Estimates, from a fitted model

# ML-estimated coefficient of linear thermal expansion [10⁻⁶/K]; ML-estimated T_m [K]; ML-estimated average volume per atom [Å³]; ML-estimated Debye temperature [K]
BaGa₂SiSe₆ | 11, 1228, 26.1, 220
HfPdBi | 12, 1475, 20.4, 174
Ti₃Si₀.₁Ge₀.₉C₂ | 9, 2475, 12.23, 728
Ce2FeN3 | 10, 2011, 13.50, 411
Pr4Mg6TiO14 | 10, 1959, 12.03, 535
Cd₄O | 21, 697, 19.39, 163
R-3m Ge1.6888Sn2.5332Si | 5.7, 769, 27.4, 280
Hf₂GaC | 7.6, 2425, 16.01, 393
Cd₀.₈Mg₀.₂ | 29, 616, 21.5, 189
DyScS3 | 12, 1747, 21.0, 323
Mo₀.₉₅W₀.₀₅ | 5.2, 2808, 15.49, 450
hexagonal Cd₃Al₂Si₆O₁₈ (P6/mcc) | 2.9, 1792, 12.30, 558
Os₀.₅₇Ru₀.₄₃ | 5.4, 2802, 13.80, 499
rhombohedral Fe₃MoO₆ (R3̄) | 11, 1442, 11.14, 421
Hf₃SiO₈ | 5.6, 2297, 10.72, 476
Sc₂SnN | 11, 2068, 17.06, 448
C₂O₃ | 28, 343, 12.28, 275
Sr₀.₉₉Ca₀.₀₁CO₃ | 23, 1356, 12.86, 412
Ir₂Sb | 7.8, 1795, 16.70, 232
Gd₂Cd₃Si₂₄ | 8, 1137, 19.16, 425
MnNi₂F₈ | 15, 1016, 11.47, 426
TaC₀.₈₇₄₂N₀.₀₅₅₈ | 6.7, 3648, 11.15, 556
LiSc₂HC₃ | 12, 1490, 10.54, 557
Ni0.6Zn0.4O | 12, 1946, 9.47, 544
Pd0.49Al0.51 | 13, 1887, 14.16, 340
MnCo₁.₆₉Fe₀.₃₁O₄ | 11, 1636, 10.07, 491
Gd₂WO₆ | 6.8, 2223, 13.19, 379
AlGa₀.₉₇In₀.₀₃O₃ | 6.3, 1935, 9.53, 714
LaCoSe₂ | 16, 1534, 22.0, 248
rhombohedral Sc₄Pt₃O₁₂ (R3̄) | 6.5, 1953, 10.96, 462
YbScO₃ | 8, 2579, 12.00, 496
Zr₄O | 9, 1952, 18.84, 310